| compound | space group | method | Poisson's ratio σ |
|---|---|---|---|
| Cu2Cr3BiSe8 | R-3m | ML-r2SCAN | 0.327 |
| Ti3Nb2VPd | P42/mmc | ML-r2SCAN | 0.354 |